Estimates from a network trained on simulations for real and hypothetical materials (not simulated directly):

When InAsS3 (No. 62) is calculated with ML-DD-r²SCANH with spin-orbit coupling, the predicted bandgap is 1.8 eV.
When the (100) surface of La2Th2TiZn3O12 (Pmn21) is calculated with ML-r²SCAN, the γ_surf is 1.1 J m-2.
We ran ML-r²SCAN on LaSi on amorphous HfSiO4 (remark: a learned potential made the glass) and found that its unrelaxed work of adhesion is 2.1 J m-2.
When ReBeSr2N4 (No. 15) is calculated with ML-r²SCAN, the compression modulus is 103 GPa.
We ran ML-r²SCAN on amorphous As72P28 oxide (remark: a learned potential made the glass) and found that its static dielectric constant is 8.
When Y4TiZr5 (P4/mmm) is calculated with ML-r²SCAN, the modulus of rigidity is 31 GPa.
When the junction between Ge1−xSnx (x = 0.125) and ZnxCd1−xS (x = 0.0625) on a (001) Zn0.0625Cd0.9375S substrate is calculated with ML-HSE06 + SOC (remark: this method failed a lab check), the valence-band offset (Ge0.875Sn0.125 minus Zn0.0625Cd0.9375S) is 1.9 eV.
When the junction between In0.5625Al0.4375As0.4375P0.5625 and In0.625Ga0.375As0.875P0.125 on a (001) InP substrate is calculated with ML-HSE06 + SOC (remark: this method failed a lab check), the valence-band offset (In0.5625Al0.4375As0.4375P0.5625 minus In0.625Ga0.375As0.875P0.125) is -0.4 eV.